Within ML-HSE06 with spin–orbit coupling, the Ge/CdₓMg₁₋ₓS (x = 0.1875) interface (substrate: GaAs(001)) (remark: this method failed a lab check) is found to have a conduction-band offset (Cd₀.₁₈₇₅Mg₀.₈₁₂₅S minus Ge) of 0.25 eV.
ZrMo₂O₈(001) on a BAs(100) substrate was studied in ML-r2SCAN+rVV10 (remark: this method failed a lab check), where its work of separation equals 1.53 J/m2.
the copper platinum hydride CuPtH₃ in Pm-3m, no. 221 was studied in ML-DFT (r2SCAN), where its predicted electronic band gap equals 0.00 eV.
Within ML-DFT (r2SCAN), the Pt-Cu-Sn compound Pt₂CuSn₂ in P-3m1, no. 164 is found to have a modulus of rigidity (G) of 40.7 GPa.
Within ML-RPBE, C₄N₃Zr₈ (10-1) in C2/m, no. 12 is found to have an E_ads of OH (RPBE) of -1.42 eV.
Ni(001)/TaB(111) (CrB structure) was studied in ML-r2SCAN+rVV10 (remark: this method failed a lab check), where its work of separation equals 5.01 J/m2.
Within ML-hybrid DFT (HSE06), GeKO₅V in P-1, no. 2 is found to have a predicted electronic band gap of 3.94 eV.
Within ML-DFT (r2SCAN), Co₄Mo₃NbPd₂₀Zn₁₂ in Cmmm, no. 65 is found to have a predicted electronic band gap of 0.00 eV.
the cadmium nickel sulfide CdNi₂S₃ in P-3m1, no. 164 was studied in ML-DFT (r2SCAN), where its formation energy equals -0.50 eV/atom.
Ca₅Cd₃Cs₃H₁₀Sb₃ in P31c, no. 159 was studied in ML-DFT (r2SCAN), where its conduction-band effective mass equals 0.55 m_0.
Within ML-DFT (r2SCAN), ordered Ta₀.₂Nb₀.₈Ir in P4/mmm, no. 123 is found to have a modulus of rigidity (G) of 115 GPa.
Within ML-r2SCAN+rVV10, CuH₁₂NS₄ in P4/nmm, no. 129 is found to have a conduction-band effective mass of 0.75 m_0.